Estimated by a model fitted to DFT

| formula | functional | work of separation per unit area [J m-2] |
|---|---|---|
| 413 MAX phase AlTi<sub>4</sub>N<sub>3</sub>(0001)/α2-Ti<sub>3</sub>Al(20-21) interface | ML-r²SCAN+rVV10 | 4.6 |
| hcp Tl(0001)/hcp Os(10-11) interface | ML-r²SCAN+rVV10 | 2.6 |
| WC-type MoP(0001)/tetragonal Mo<sub>2</sub>B(001) interface | ML-r²SCAN+rVV10 | 5.7 |
| Pm-3n Mo3Ga(110) on Pm-3m NiAl(111) | ML-r²SCAN+rVV10 | 4.5 |